Estimated by a model fitted to DFT

monoclinic hafnia, P_Hf-S_O
functional: ML-HSE06
pair binding energy (P_Hf′ + S_O× -> (P_Hf-S_O)′, positive = bound): 1.41 eV

cubic yttria, Ge_Y-Ti_Y
functional: estimated HSE06
pair binding energy (neutral pair from neutral constituents, positive = bound): 1.37 eV

alpha-quartz silicon dioxide, Li_Si-F_i
functional: ML-HSE06
pair binding energy (EF = Ev + Eg/2, positive = bound): 0.41 eV

CaF2 (Fm-3m), N on F's site next to interstitial Ni
functional: ML-predicted HSE06
pair binding energy (N_F′′ + Ni_i× -> (N_F-Ni_i)′′, positive = bound): 0.82 eV

theta-aluminum oxide (C2/m, no. 12), P_O-H_i
functional: ML-estimated HSE06
remark: shallow levels aren't counted
(2+/0) charge transition level above the VBM: 1.76 eV

wurtzite zinc(II) oxide, Co_i-N_i
functional: ML-predicted HSE06
pair binding energy (Co_i•• + N_i× -> (Co_i-N_i)••, positive = bound): 1.35 eV

cubic gallium(III) phosphide, Cu_Ga-Mn_i
functional: surrogate HSE06
remark: shallow levels aren't counted
(+/0) charge transition level above the VBM: 0.35 eV

β-gallium(III) oxide (C2/m, no. 12), Mg_Ga-P_O
functional: surrogate HSE06
remark: shallow levels aren't counted
(4+/2+) charge transition level above the VBM: 1.84 eV

HfZrO4 (Pc), Be on Zr's site next to Re on Zr's site, an ordered alloy
functional: surrogate HSE06
pair binding energy (neutral pair from neutral constituents, positive = bound): 4.84 eV

zinc blende gallium(III) arsenide (F-43m, no. 216), S_As-Na_i
functional: surrogate HSE06
remark: shallow levels aren't counted
(2+/0) charge transition level above the VBM: 1.12 eV

bixbyite indium(III) oxide, B_In-Ga_In
functional: ML-estimated HSE06
pair binding energy (n-type limit, EF = Ec, positive = bound): 0.03 eV

β-silicon nitride, C_Si-Sr_Si
functional: estimated HSE06
pair binding energy (C_Si× + Sr_Si× -> (C_Si-Sr_Si)×, positive = bound): 1.98 eV